| formula | space group | system | functional | remark | result |
|---|---|---|---|---|---|
| GaSb | F-43m, cubic | interstitial Sb (Sb_i) | ML-HSE06 | further charges may be stable | E(0/-1) - E_VBM 0.60 eV |
| AuInPS4(110) surface | I-4, tetragonal | from the bulk band edges | ML-HSE06 | - | ionization potential 6.47 eV |